B4 F9 P1 (space group Pna21) by ML-DFT-r2SCAN (remark: without LO-TO splitting) -> highest-frequency Γ mode without LO–TO splitting 1393 cm⁻¹
Pt2BV7F24 (space group Pm), (001) surface by ML-r²SCAN+rVV10 -> surface energy 0.55 J m-2
LaVF6 (space group Pmn21) by ML-DFT-HSE06 -> predicted bandgap 3.54 eV
Bi1 Fr3 O4 (space group P-1) by ML-r²SCAN+rVV10 -> predicted bandgap 1.68 eV
P-6m2 TaN(10-10) on Pm-3m UO3(110) by ML-r²SCAN+rVV10 (remark: this method failed a lab check) -> work of separation W_sep 0.91 J m-2
Ga1 O5 Sr1 Ta1 (space group C2/c), P_{Ga} center by ML-r²SCAN with HSE06 band edges (remark: further charges may be stable) -> (+/0) level relative to the valence band maximum 4.86 eV
(20-3) Au1 Cu1 Se3 surface (space group C2/c) by ML-DFT-r2SCAN -> E_ads(O) from r2SCAN 1.86 eV
Co2Si(001) on Ba2MgWO6(100) by ML-r²SCAN+rVV10 with HSE06 band edges (remark: this method failed a lab check) -> barrier height ΦBn 1.06 eV